Task: estimate the ML-r2SCAN+rVV10 result for NaYSi2S6 (P4/ncc, no. 130).
Answer: mh* 2.00 mₑ

Q: What does ML-r2SCAN give for Cd5Te4S (Cm, no. 8)?
A: The mh* is 0.59 mₑ.

Q: What does ML-r2SCAN give for BaCdBiH (P4/nmm, no. 129)?
A: The mh* is 0.319 mₑ.

Q: What does ML-r2SCAN+rVV10 give for Sr2EuCl6 (C2/m, no. 12)?
A: The mh* is 38 mₑ.

Q: What does ML-r2SCAN give for LaAg5Cl8 (I-4m2, no. 119)?
A: The mh* is 2.59 mₑ.

Q: What does ML-r2SCAN give for Na2Dy2Pb3O10 (I4/mmm, no. 139)?
A: The mh* is 2.04 mₑ.

Task: estimate the ML-r2SCAN+rVV10 result for CsLaGe2Se4S2 (Cmmm, no. 65).
Answer: mh* 1.05 mₑ

Q: What does ML-r2SCAN give for vanadium(III) phosphate (VPO4) (Cmcm, no. 63)?
A: The mh* is 6.2 mₑ.

Q: What does ML-r2SCAN+rVV10 give for KRbPb2Sb2 (P3m1, no. 156)?
A: The mh* is 0.320 mₑ.

Q: What does ML-r2SCAN give for LiCoWSe2O11 (P-1)?
A: The mh* is 8.0 mₑ.

Q: What does ML-r2SCAN+U+rVV10 give for Tl2RbMn3Br9 (P-3m1, no. 164)?
A: The mh* is 2.55 mₑ.

Task: estimate the ML-r2SCAN+U result for Co3Mn4O14 (R3, no. 146).
Answer: mh* 10.7 mₑ

Task: estimate the ML-r2SCAN+U result for MnAsF4 (C2/c, no. 15).
Answer: mh* 3.01 mₑ

Q: What does ML-r2SCAN give for C5H12MgN2O9 (P-1, no. 2)?
A: The mh* is 11.7 mₑ.

Task: estimate the ML-r2SCAN+rVV10 result for C7H14ClNS2Ge (P-1, no. 2).
Answer: mh* 8.3 mₑ

Task: estimate the ML-r2SCAN result for potassium hexafluorogermanate (K2GeF6) (P21/c, no. 14).
Answer: mh* 33 mₑ

Q: What does ML-r2SCAN+rVV10 give for NaRaSb (R-3, no. 148)?
A: The mh* is 0.95 mₑ.

Q: What does ML-r2SCAN+rVV10 give for PTeSe3 (P21/c)?
A: The mh* is 1.12 mₑ.

Q: What does ML-r2SCAN+U give for ZrW3O8 (P3m1)?
A: The mh* is 4.8 mₑ.

Q: What does ML-HSE06 with spin–orbit coupling give for CuHg2InS4 (Pmn21)?
A: The mh* is 1.05 mₑ.

Task: estimate the ML-r2SCAN, averaged at 300 K, over all directions result for Cs4Na3CaSbTe3 (P4/nmm, no. 129).
Answer: average hole effective mass 2.15 mₑ

Task: estimate the ML-r2SCAN result for RbNa2GaO3 (Pnma, no. 62).
Answer: mh* 6.5 mₑ

Q: What does ML-r2SCAN+rVV10 give for Ba2Cd2P3 (C2/m)?
A: The mh* is 0.50 mₑ.

Q: What does ML-HSE06 with spin-orbit coupling where it matters, averaged at 300 K, over all directions give for AgAl3As2Se2 (P-4m2, no. 115)?
A: The direction-averaged hole mass from HSE06 is 0.91 mₑ.